## tetragonal In2Pd2Sr (space group #99)
ML-r2SCAN meta-GGA results
remark: probably metallic, and in good metals electrons carry most of the heat
minimum lattice thermal conductivity: 0.419 W/(m K)

## orthorhombic Al4Rh2ScY (space group #38)
ML-r2SCAN meta-GGA results
absorption cross section per unit volume of a small sphere in water from 700 to 1350 nm: 5.82 μm²/μm³

## triclinic Fe5Ca2Ba4O15 (space group #2), T/K = 300
ML-r²SCAN+U results
constant-volume heat capacity: 2.64 MJ/(m³ K)

## Zr2Mg3 (space group P4/mmm)
ML-r2SCAN meta-GGA results
cohesion energy: 3.30 eV atom⁻¹

## ScCr3B4F4 (space group Pmmm)
ML-r2SCAN meta-GGA results
cohesion energy: 5.27 eV atom⁻¹

## La2SnCu (space group Amm2)
ML-r2SCAN meta-GGA results
reflectivity for light of wavelength 550 nm: 48.7 %

## monoclinic Na4Si2AgAs4At5Pt (space group #13)
ML-r²SCAN+rVV10 results
formation energy E_f calculated with spin–orbit coupling (SOC): -0.49 eV atom⁻¹

## Sc6CoRu5 (space group Immm)
ML-r2SCAN meta-GGA results
absorptive part ε_2 of the complex permittivity for 633 nm light: 12.0